{"compound": "LaInSi", "space_group": "Pm, monoclinic", "method": "ML-DFT (r2SCAN)", "predicted bandgap [eV]": 0.0}